Machine-learning estimates, not calculations

compound & functional & remark & work of separation [J/m²] \\
\hline
Ni₂In₃ (011̄1) (P3̄m1)/WC (101̄0) (P6̄m2) junction & surrogate r2SCAN+rVV10 & - & 2.62 \\
TaC (100) (Fm3̄m)/CuI (112̄0) (P6₃mc) junction & surrogate r2SCAN+rVV10 & this method failed a lab check: work of separation & 0.93 \\
MgCu₂ (100) (Fd3̄m)/K₂PtS₂ (001) (Immm) junction & surrogate r2SCAN+rVV10 & this method failed a lab check: work of separation & 0.92 \\
TaN-terminated ε-TaN-type TaN (112̄1)–Rh (111) interface & surrogate r2SCAN+rVV10 & this method has passed no lab check, and failed one on pairs that react & 4.08 \\
WTe₂ (001) (Pmn2₁)/Ag₃Sn (001) (Pmmn) junction & surrogate r2SCAN+rVV10 & - & 0.61 \\
Pm-3n Mo3Si(111) on Cmce LaOS(110) & surrogate r2SCAN+rVV10 & this method failed a lab check: work of separation & 2.1 \\
P6/mmm NdGa2(10-12) on Fm-3m LiF(100) & surrogate r2SCAN+rVV10 & this method failed a lab check: work of separation & 0.54 \\
Pm-3m AuZn(110) on Pbcn BiVO4(010) & surrogate r2SCAN+rVV10 & this method failed a lab check: work of separation & 0.81 \\
ScPt₃ (110) (Pm3̄m)/LaMg (110) (Pm3̄m) junction & surrogate r2SCAN+rVV10 & - & 4.59 \\
Pm-3n Mo3Si(100) on P21/c Pd7Se2(001) & surrogate r2SCAN+rVV10 & - & 4.05 \\
Fm-3m Pd(111) on P-62m Pd2Ge(10-10) & surrogate r2SCAN+rVV10 & - & 3.32 \\
Au (111) (Fm3̄m)/RbHoO₂ (0001) (R3̄m) junction & surrogate r2SCAN+rVV10 & this method failed a lab check: work of separation & 0.51 \\